Formula & Functional & Remark & Result \\
\hline
BaSn0.75Ge0.25O3/SrZrO3 on Sr0.5Pb0.5TiO3(001) & an ML model of a dielectric-dependent hybrid with spin–orbit coupling & this method failed a lab check & valence band offset of BaSn0.75Ge0.25O3 with respect to SrZrO3 -0.02 eV \\
Ca0.5Pb0.5ZrO3–SrSnO3 heterointerface, pseudomorphic on PrScO3(001) & an ML model of a dielectric-dependent hybrid with spin–orbit coupling & this method failed a lab check & valence band offset of Ca0.5Pb0.5ZrO3 with respect to SrSnO3 1.72 eV \\
SrSnO3–SrHfO3 heterointerface, pseudomorphic on La0.5Bi0.5ScO3(001) & an ML model of a dielectric-dependent hybrid with spin–orbit coupling & this method failed a lab check & valence band offset of SrSnO3 with respect to SrHfO3 -0.16 eV \\
LaLuO3/PbHf0.75Ti0.25O3 on NaTaO3(001) & an ML model of a dielectric-dependent hybrid with spin–orbit coupling & this method failed a lab check & valence band offset of LaLuO3 with respect to PbHf0.75Ti0.25O3 -0.35 eV \\
β-Al0.25In0.5Ga1.25O3/β-Al1.25In0.5Ga0.25O3 on β-Ga2O3(010) & an ML model of a dielectric-dependent hybrid with spin–orbit coupling & this method failed a lab check & valence band offset of β-Al0.25In0.5Ga1.25O3 with respect to β-Al1.25In0.5Ga0.25O3 0.28 eV \\
SrSn0.75Ge0.25O3–AgNbO3 heterointerface, pseudomorphic on NdGaO3(001) & an ML model of a dielectric-dependent hybrid with spin–orbit coupling & this method failed a lab check & valence band offset of SrSn0.75Ge0.25O3 with respect to AgNbO3 -1.48 eV \\
Sr0.5Ca0.5Zr0.5Ti0.5O3/K0.5Na0.5TaO3 on NaTa0.5Sb0.5O3(001) & an ML model of a dielectric-dependent hybrid with spin–orbit coupling & this method failed a lab check & valence band offset of Sr0.5Ca0.5Zr0.5Ti0.5O3 with respect to K0.5Na0.5TaO3 0.08 eV \\
BiSc0.5In0.5O3–AgTaO3 heterointerface, pseudomorphic on Na0.5Ag0.5Ta0.5Nb0.5O3(001) & an ML model of a dielectric-dependent hybrid with spin–orbit coupling & this method failed a lab check & valence band offset of BiSc0.5In0.5O3 with respect to AgTaO3 0.27 eV \\
PbZr0.5Ti0.5O3–BaSn0.25Ti0.75O3 heterointerface, pseudomorphic on LaInO3(001) & an ML model of a dielectric-dependent hybrid with spin–orbit coupling & this method failed a lab check & valence band offset of PbZr0.5Ti0.5O3 with respect to BaSn0.25Ti0.75O3 0.79 eV \\
β-Ga2O3–β-Al0.25Ga1.75O3 heterointerface, pseudomorphic on β-AlIn0.25Ga0.75O3(010) & an ML model of a dielectric-dependent hybrid with spin–orbit coupling & this method failed a lab check & valence band offset of β-Ga2O3 with respect to β-Al0.25Ga1.75O3 -0.04 eV \\
Ba0.5Sr0.5ZrO3–Ba0.5Sr0.5Zr0.75Sn0.25O3 heterointerface, pseudomorphic on Sr0.5Pb0.5ZrO3(001) & an ML model of a dielectric-dependent hybrid with spin–orbit coupling & this method failed a lab check & valence band offset of Ba0.5Sr0.5ZrO3 with respect to Ba0.5Sr0.5Zr0.75Sn0.25O3 0.06 eV \\
PbTiO3–BaSn0.25Ti0.75O3 heterointerface, pseudomorphic on GdScO3(001) & an ML model of a dielectric-dependent hybrid with spin–orbit coupling & this method failed a lab check & valence band offset of PbTiO3 with respect to BaSn0.25Ti0.75O3 1.19 eV \\
SrHfO3–La0.5Y0.5InO3 heterointerface, pseudomorphic on SrZrO3(001) & an ML model of a dielectric-dependent hybrid with spin–orbit coupling & this method failed a lab check & valence band offset of SrHfO3 with respect to La0.5Y0.5InO3 -0.63 eV \\
β-Al1.25In0.5Ga0.25O3–β-Al0.25In0.25Ga1.5O3 heterointerface, pseudomorphic on β-Al1.25Ga0.75O3(010) & an ML model of a dielectric-dependent hybrid with spin–orbit coupling & this method failed a lab check & valence band offset of β-Al1.25In0.5Ga0.25O3 with respect to β-Al0.25In0.25Ga1.5O3 -0.13 eV \\
LaScO3–CaSnO3 heterointerface, pseudomorphic on KNbO3(001) & an ML model of a dielectric-dependent hybrid with spin–orbit coupling & this method failed a lab check & valence band offset of LaScO3 with respect to CaSnO3 0.81 eV \\
Ba0.5Sr0.5Zr0.25Sn0.75O3–Sr0.5Pb0.5HfO3 heterointerface, pseudomorphic on SrSnO3(001) & an ML model of a dielectric-dependent hybrid with spin–orbit coupling & this method failed a lab check & valence band offset of Ba0.5Sr0.5Zr0.25Sn0.75O3 with respect to Sr0.5Pb0.5HfO3 -1.39 eV \\